# Learned estimates of DFT results for known or invented materials

Calculations on B0.5Si0.5O0.7N0.7 on a 4H-SiC substrate with ML-r²SCAN with hybrid band edges (remark: a learned potential made the glass; this method failed a lab check) yield a CBO (B0.5Si0.5O0.7N0.7 relative to 4H-SiC) of 2.9 eV.